| Crystal | Symmetry | Method | Remark | Predicted band-gap energy [eV] |
|---|---|---|---|---|
| C₁₂H₁₀N₂O₄S | #2 | ML-DFT-HSE06 | - | 3.04 |
| GaCu₂Te₂S | #9 | ML-DFT-HSE06 | - | 0.00 |
| YBi(BO3)2 | R-3 | ML-DFT-HSE06 | - | 5.19 |
| Mg₃Sr₆NaCl₁₈F₃ | #113 | ML-DFT-HSE06 | - | 4.11 |
| Na₂CN₂ (disodium cyanamide) | #139 | ML-DD-r²SCANH | - | 6.35 |
| Al₂SrBa₂P₄ | #12 | ML-DFT-HSE06 | - | 0.92 |
| PtSn₃CdS₁₀ | #1 | ML-GW (G₀W₀@HSE06) | - | 2.12 |
| MgTbYSe₄ | #10 | ML-GW (G₀W₀@r²SCAN) | 4f levels left out | 2.56 |
| NbBr₂·H₂O | #62 | ML-DFT-HSE06 | - | 2.23 |
| Hf₇Ba₂O₁₆ | #148 | ML-DFT-HSE06 | - | 5.86 |
| C10H8O6Zn | C2/c | ML-DFT-HSE06 | - | 4.13 |
| Mo₄Nb₂Li₃O₁₅ | #2 | ML-DFT-HSE06 | - | 0.99 |
| Al₃LiCs₂H₁₀ | #10 | ML-DFT-HSE06 | - | 3.71 |
| ZnK₂Se₂ | #72 | ML-DFT-HSE06 | - | 3.27 |
| GaBiO₂S | #99 | ML-DFT-HSE06 | - | 2.33 |
| Pt₂EuGeSe₄ | #23 | ML-DFT-HSE06 | - | 0.20 |